Surrogate-model predictions for real and hypothetical materials (not calculations).

Compound & Theory & Remark & Result \\
\hline
In0.4375Ga0.5625As/In0.3125Al0.6875As0.9375P0.0625 on AlSb(001) & ML-HSE06 + SOC & this method failed a lab check & valence band offset ΔE$_{v}$ (positive if lower in In$_{0.3125}$Al$_{0.6875}$As$_{0.9375}$P$_{0.0625}$) 0.30 eV \\
AlAs0.625Sb0.375/In0.6875Al0.3125As on GaAs0.25Sb0.75(001) & ML-HSE06 + SOC & this method failed a lab check & valence band offset ΔE$_{v}$ (positive if lower in In$_{0.6875}$Al$_{0.3125}$As) 0.11 eV \\
In$_{0.3125}$Al$_{0.3125}$Ga$_{0.375}$P/AlN heterostructure grown on InP(001) & ML-HSE06 + SOC & this method failed a lab check & valence band offset ΔE$_{v}$ (positive if lower in AlN) 1.08 eV \\
Si$_{0.96875}$Ge$_{0.03125}$/Si$_{0.78125}$Ge$_{0.21875}$ heterostructure grown on Si$_{0.875}$Ge$_{0.125}$(001) & ML-HSE06 + SOC & this method failed a lab check & valence band offset ΔE$_{v}$ (positive if lower in Si$_{0.78125}$Ge$_{0.21875}$) -0.15 eV \\
Ge/ZnS$_{0.4375}$Se$_{0.1875}$Te$_{0.375}$ heterostructure grown on GaAs(110) & ML-HSE06 + SOC & this method failed a lab check & valence band offset ΔE$_{v}$ (positive if lower in ZnS$_{0.4375}$Se$_{0.1875}$Te$_{0.375}$) 1.17 eV \\
Si$_{0.84375}$Ge$_{0.09375}$Sn$_{0.0625}$/MgS$_{0.5}$Se$_{0.5}$ heterostructure grown on Si$_{0.625}$Ge$_{0.375}$(001) & ML-HSE06 + SOC & this method failed a lab check & valence band offset ΔE$_{v}$ (positive if lower in MgS$_{0.5}$Se$_{0.5}$) 1.94 eV \\
In$_{0.4375}$Ga$_{0.5625}$Sb/Al$_{0.625}$Ga$_{0.375}$As$_{0.125}$Sb$_{0.875}$ heterostructure grown on InP(001) & ML-HSE06 + SOC & this method failed a lab check & valence band offset ΔE$_{v}$ (positive if lower in Al$_{0.625}$Ga$_{0.375}$As$_{0.125}$Sb$_{0.875}$) 0.53 eV \\
In$_{0.9375}$Ga$_{0.0625}$As/In$_{0.125}$Al$_{0.875}$As$_{0.5}$Sb$_{0.5}$ heterostructure grown on GaSb(001) & ML-HSE06 + SOC & this method failed a lab check & valence band offset ΔE$_{v}$ (positive if lower in In$_{0.125}$Al$_{0.875}$As$_{0.5}$Sb$_{0.5}$) -0.03 eV \\